Estimates for ideal, clean interfaces

Within ML-r²SCAN+rVV10, the Sr(111)/LaAlO3(10−14) (rhombohedral perovskite type) interface (remark: this method failed a lab check: a work of adhesion's change between two substrates) is found to have a work of separation of 1 J/m². LaMg(110) [Pm-3m] on a Ti3AlN(111) [Pm-3m] substrate was studied in ML-r²SCAN+rVV10, where its work of separation equals 2.38 J/m². Within ML-r²SCAN+rVV10, PdCoO2(0001) [R-3m] on a Ti2O(0001) [P-3m1] substrate is found to have a work of separation of 7.42 J/m². the Pb(111)/CdF2(110) (fluorite type) interface was studied in ML-r²SCAN+rVV10 (remark: this method failed a lab check: a work of adhesion's change between two substrates), where its work of separation equals 0.65 J/m². Within ML-r²SCAN+rVV10, GaAs(110) [F-43m] on a Rb2PbCl6(110) [Fm-3m] substrate is found to have a work of separation of 0.81 J/m². CuSe2(010) [Pnnm] on a Rb2PtS2(001) [Immm] substrate was studied in ML-r²SCAN+rVV10 (remark: this method failed a lab check: work of separation), where its work of separation equals 0.4 J/m². Within ML-r²SCAN+rVV10, Mo3Ga(110) [Pm-3n] on a Co2MnGa(110) [Fm-3m] substrate is found to have a work of separation of 4.77 J/m². AlTi4N3(0001) [P63/mmc] on a Mg3Nb6O11(0001) [P-3m1] substrate was studied in ML-r²SCAN+rVV10 (remark: this method failed a lab check: work of separation), where its work of separation equals 1.47 J/m². Pt(110) [Fm-3m] on a WN(10-10) [P-6m2] substrate was studied in ML-r²SCAN+rVV10, where its work of separation equals 2.51 J/m². ZnRh2O4(100) [Fd-3m] on a ZnGa2O4(100) [Fd-3m] substrate was studied in ML-r²SCAN+rVV10, where its work of separation equals 4.83 J/m². Within ML-r²SCAN+rVV10, P6/mmm YSi2(11-20) on Fm-3m MgO(100) (remark: this method failed a lab check: work of separation) is found to have a work of separation of 0.53 J/m². P21/m ZrTe3(001) on R-3m MoB2(10-14) was studied in ML-r²SCAN+rVV10, where its work of separation equals 1.13 J/m². InAs(110) [F-43m] on an AgInSe2(103) [I-42d] substrate was studied in ML-r²SCAN+rVV10, where its work of separation equals 0.75 J/m². Within ML-r²SCAN+rVV10, Nb3Se4(10-10) [P63/m] on a NbP(001) [I41md] substrate is found to have a work of separation of 2.69 J/m². P-3m1 Sb2Te(0001) on R-3m Bi2Te3(0001) was studied in ML-r²SCAN+rVV10 (remark: this method failed a lab check: work of separation), where its work of separation equals 0.37 J/m². Yb(110) [Fm-3m] on a Nb3B2(100) [P4/mbm] substrate was studied in ML-r²SCAN+rVV10, where its work of separation equals 2.22 J/m². Fm-3m Na2O(111) on Fm-3m Na2Te(111) was studied in ML-r²SCAN+rVV10, where its work of separation equals 0.35 J/m². NdHg(110) [Pm-3m] on a Tl2PtCl6(110) [Fm-3m] substrate was studied in ML-r²SCAN+rVV10 (remark: this method failed a lab check: work of separation), where its work of separation equals 1.92 J/m². Within ML-r²SCAN+rVV10, Sc3InN(110) [Pm-3m] on a HgPo(110) [Fm-3m] substrate is found to have a work of separation of 2.63 J/m². Co2B(101) [I4/mcm] on a Mn2Au(110) [I4/mmm] substrate was studied in ML-r²SCAN+rVV10, where its work of separation equals 3.16 J/m². TbZn(110) [Pm-3m] on a Pd3Sn(111) [Pm-3m] substrate was studied in ML-r²SCAN+rVV10, where its work of separation equals 2.85 J/m². Pm-3m HfRu(100) on R-3m BaGeF6(10-10) was studied in ML-r²SCAN+rVV10 (remark: this method failed a lab check: work of separation), where its work of separation equals 2.6 J/m². P-3m1 SrMg2N2(0001) on P63mc AlN(0001)B was studied in ML-r²SCAN+rVV10, where its work of separation equals 3.3 J/m². P63/mmc Zr(10-11) on I4/mmm ZrH2(101) was studied in ML-r²SCAN+rVV10, where its work of separation equals 2.88 J/m². Within ML-r²SCAN+rVV10, Pm-3m NdZn(111) on R-3m NaErS2(0001) (remark: this method failed a lab check: work of separation) is found to have a work of separation of 1.33 J/m². Im-3m Ta(100) on Fm-3m Rb2O(110) was studied in ML-r²SCAN+rVV10 (remark: this method failed a lab check: work of separation), where its work of separation equals 1.65 J/m². Within ML-r²SCAN+rVV10, Pd4S(100) [P-421c] on a LaZn(110) [Pm-3m] substrate is found to have a work of separation of 3.53 J/m². Within ML-r²SCAN+rVV10, Fd-3m PrMg2(100) on F-43m TbNiSb(100) (remark: this method failed a lab check: work of separation) is found to have a work of separation of 2.36 J/m². Within ML-r²SCAN+rVV10, In(101) [I4/mmm] on a LiI(100) [Fm-3m] substrate (remark: this method failed a lab check: work of separation) is found to have a work of separation of 0.3 J/m². GaSb(110) [F-43m] on a CdSnAs2(110) [I-42d] substrate was studied in ML-r²SCAN+rVV10, where its work of separation equals 1.38 J/m². NbN(10-11) [P-6m2] on a GaAs(110) [F-43m] substrate was studied in ML-r²SCAN+rVV10 (remark: this method failed a lab check: work of separation), where its work of separation equals 2.4 J/m². the La(001)/Ru-ended RuSi(111) (caesium chloride type) interface was studied in ML-r²SCAN+rVV10 (remark: this method has passed no lab check, and failed one on pairs that react), where its work of separation equals 3.75 J/m².